Estimates, from a fitted model

# ML-estimated longitudinal sound velocity [m/s]; ML-estimated incompressibility [GPa]
Cd0.69Mg0.31Te = 3324 40
Sn0.3Pb0.7O2 = 5044 160
TiFeF5O = 5350 41
VPtP = 5210 210
Zr3Si3C4 = 7967 170
titanium dicarbide (TiC2) = 10072 210
GdAlAu2 = 3361 110
Ag2Ga0.28Si0.72O3 (Imm2) = 4378 90
Cr3SiAg5S9 = 4339 65
NaSnP9Au3 = 4269 67
K3FeF6 = 4539 38
Cu2Ga0.02Ge0.98Se3 = 3692 51
Mg2Si0.39Sn0.6Bi0.009Sb0.001 = 5668 47
BaCo1.169Mg0.3Ni0.391As2 = 4304 67
BaCdSiS4 = 3974 38
Sc0.55Hf0.45C0.82 = 6650 180